Output of a DFT surrogate for materials that may not exist (not first-principles results).

With ML-r²SCAN+rVV10, we obtain for GaSnS3 (space group P-1) a C13 of 16 GPa.
With ML-r2SCAN meta-GGA, we obtain for LuTi16Cu3Bi10O47 (space group P4/nmm) a C13 of 79 GPa.